Surrogate-model predictions

At the ML-predicted r²SCAN+rVV10 level, the VH$_{2}$(111)/YNi$_{2}$(110) interface shows an interface separation energy of 2.96 J/m^2.
At the ML-predicted r²SCAN+rVV10 level, P-6m2 WN(10-10) on Pmna PdP2O6(010) (remark: this method failed a lab check: work of separation) shows an interface separation energy of 0.95 J/m^2.
At the ML-predicted r²SCAN+rVV10 level, Pm-3m RuAl(110) on Pbcn FeAl3Si2(110) shows an interface separation energy of 3.82 J/m^2.
At the ML-predicted r²SCAN+rVV10 level, the NiAl(111)/Ta$_{2}$Se(001) interface shows an interface separation energy of 1.26 J/m^2.